trigonal BaMg₂Bi₂(0001) with a tetragonal AgIn₅Se₈(001) overlayer / ML-r2SCAN+rVV10 with HSE06 band edges / valence-band edge of AgIn₅Se₈ above that of BaMg₂Bi₂: -1.96 eV